A fitted model's guesses for materials that may not exist (not calculations):

Crystal	Symmetry	Case	Theory	Result
P-3m1 MgCl2(0001) on Fd-3m Si(110), fit 4	-	-	ML-r²SCAN+rVV10 with HSE06 band edges	valence band offset ΔEv (positive if lower in Si) -3.70 eV
Sc2Fe3Al	P63/mmc	(0001) face	ML-r²SCAN	work function Φ 3.36 eV